Calculated results with some random noise added

Task: estimate the approximate DFT-r2SCAN result for H migration by the interstitial mechanism in SiO2 [P3221] (α-quartz, charge -1).
Answer: Em along [0 0 1] 0.47 eV